# Neural-network predictions for real and hypothetical materials

| compound | space group | method | result |
|---|---|---|---|
| ordered ScMg0.5Zn0.5 | P4/mmm | ML-r2SCAN | K0 61 GPa |
| ordered Ba1.5Sr0.5In | Pmc21 | ML-r2SCAN | estimated energy gap 0.00 eV |